According to ML-r2SCAN meta-GGA, Ca5La10Mg2Si6 in Pmn2_1 has an incompressibility K of 40 GPa. According to ML-r2SCAN meta-GGA, K2Zn(PO4)(OH) in P2_1/c (evaluated at temperature T = 300 K) has a wavenumber below which vibrational modes carry 50% of the heat current of 37.9 cm⁻¹.